# Output of a DFT surrogate for materials that may not exist (not first-principles results)

We ran ML-r2SCAN on Zr₃Nb₂₀B₄Pd₉ (space group P6₃/mcm, hexagonal) and found that its B0 is 190 GPa.

When zirconium in platinum at 700 K is calculated with ML-r2SCAN, the grain-boundary segregation free energy ΔG_seg is -0.16 eV.

We ran ML-r2SCAN with HSE06 band edges on ZrRu₂/CdSe(0001) (remark: this method failed a lab check) and found that its Schottky barrier height for electrons is -0.53 eV.

When GaAsTe (space group Pca2₁, orthorhombic) is calculated with ML-r2SCAN+rVV10, the conduction-band effective mass is 0.29 mₑ.

When the (010) surface of InSb3(PO4)6 (space group Pc) (from the bulk band edges) is calculated with ML-HSE06, the ionization energy is 10.94 eV.

We ran ML-r2SCAN+rVV10 on glassy Sn-Se-Ti (19 at.% Se and 15 at.% Ti, balance Sn) (remark: a learned potential made the glass) and found that its gravimetric density is 5.83 g cm⁻³.

We ran ML-r2SCAN on HgBe₄Te₄Se (space group P2₁, monoclinic) and found that its B0 is 57 GPa.

When a (112̄0)-oriented surface of Cr₂In (space group P3̄m1, trigonal) is calculated with ML-r2SCAN, the γ_surf is 1.32 J/m2.